Note: every value here is a machine-learned estimate of the named method's result; none was calculated or measured. Some random noise has been added.

For the Mo–Zr complex (Mo_i–Zr_i) in cubic BAs (F-43m, #216), we find the estimated HSE pairing energy (neutral pair from neutral constituents, positive if bound) to be about 1.73 eV.
The estimated HSE value of the Eb (energy released on pairing) for neutral defects for Cl(O)–Mn(Ge) in rutile GeO2 is 3.7 eV.
The entry for H in an interstitial position paired with Ba incorporated on the Si sublattice in zincblende SiGe (long-range-ordered alloy) records the estimated HSE complex binding energy (energy cost of separating the pair) for neutral pair from neutral constituents as 2.26 eV.
System: the Cu(001)-on-Ta-terminated TaB$_{2}$(0001) (aluminium diboride type) interface carrying N at a coverage of 1/4 ML (remark: this method has passed no lab check, and failed one on pairs that react); functional: estimated r²SCAN+rVV10; work of separation: 3.6 J/m2.
Note that the estimated HSE interstitial trapping energy for the defect in α-Ge made by adding interstitial vanadium to a monovacancy with four Be substituted in its first shell (remark: all defects neutral) is about 2.2 eV.
The estimated HSE functional places the E_b (positive = bound) for neutral pair from neutral constituents for a defect pair of an interstitial lithium atom and rhenium replacing silicon in sinoite (disilicon dinitride oxide) at 4.8 eV.
Estimated r²SCAN+rVV10 predicts the work of separation after relaxation for Pd(001) bonded to W-terminated W$_{2}$B(001) (CuAl2 type) with S impurities at 4.9e14 cm⁻² in between (remark: this method has passed no lab check, and failed one on pairs that react) to be about 2.73 J/m2.
Using estimated HSE, we find that the pairing energy (neutral defects, positive if bound) for a complex of a boron interstitial and an oxygen interstitial (B_{i}–O_{i}) in rutile SnO2 (P42/mnm, No. 136) is about 2.5 eV.
System: the Te-on-Ge substitution where MnSi meets Ge(100) (remark: an idealized interface); functional: estimated r²SCAN; dopant segregation energy: about -2.6 eV.
The interfacial segregation energy (energy at the preferred interface site, taking the semiconductor interior as zero) for one Au atom in an interstitial position at the interface between YZn and Si(110) (remark: an idealized interface), according to estimated r²SCAN, is about -2.67 eV.
Estimated HSE predicts the pairing energy for neutral pair from neutral constituents (> 0 is attractive) for Pt on Ge's site next to interstitial W in zinc-blende SiGe (F-43m, an ordered alloy) to be 1.50 eV.
The table lists the estimated HSE pairing energy (neutral defects, energy released on pairing) for the N_i–Nb_i complex in A-La2O3 as 5.3 eV.
With estimated HSE, the overall cluster binding energy (all species neutral, positive when more stable than the fully separated parts) for the GaS2V cluster in diamond cubic silicon is 7.1 eV.
As for the Mo (bcc)/Si(111) interface with an extra Nb atom between lattice sites (remark: an idealized interface), the segregation energy with estimated r²SCAN comes out at -2.1 eV.
